# ML estimates for known or invented materials

Ge2SbBS4 (Pmn21), (110) slab, from the bulk band edges by ML-r2SCAN meta-GGA => valence band maximum below the vacuum level 5.12 eV
ordered CdTe0.5S0.5 (Pmc21), (010) slab, from the bulk band edges by ML-r2SCAN meta-GGA => valence band maximum below the vacuum level 5.68 eV
BaS (Fm-3m), (110) slab, from the bulk band edges by ML-r2SCAN+rVV10 => valence band maximum below the vacuum level 4.59 eV
Al6Ni5O14 (Pmma), (301) slab, from the bulk band edges by ML-r2SCAN meta-GGA => valence band maximum below the vacuum level 5.59 eV
Nb3LaN6 (P21/m), (10-1) slab, from the bulk band edges by ML-HSE06 hybrid DFT => valence band maximum below the vacuum level 5.05 eV
NiYO3 (P-1), (-112) slab, from the bulk band edges by ML-r2SCAN+U => valence band maximum below the vacuum level 6.08 eV
ScFeO3 (R-3c), (10-14) surface, from the bulk band edges by ML-r2SCAN+U => valence band maximum below the vacuum level 6.90 eV
double perovskite Sc2MnNiO6, (001) slab, from the bulk band edges by ML-r2SCAN+U => valence band maximum below the vacuum level 5.03 eV